# Learned estimates of DFT results for possibly hypothetical materials (not first-principles results)

| Formula | Symmetry | Method | Unscreened Drude plasma energy [eV] |
|---|---|---|---|
| orthorhombic Ti₅Fe₆Zr | No. 71 | ML-r²SCAN | 4.04 |
| cubic MgRu₄P₁₂ | No. 204 | ML-r²SCAN | 1.86 |
| orthorhombic Pd₃Zn₂Bi | No. 65 | ML-r²SCAN | 5.33 |
| orthorhombic HfPtZn₄ | No. 63 | ML-r²SCAN | 4.36 |
| hexagonal Hf₆NiAl₂ | No. 189 | ML-r²SCAN | 3.95 |
| tetragonal Y₂ScAl₃ | No. 123 | ML-r²SCAN | 3.45 |
| Sn4As3Sb | P4/mmm | ML-r²SCAN | 8.25 |
| IrPd9Au2 | P4/mmm | ML-r²SCAN | 4.56 |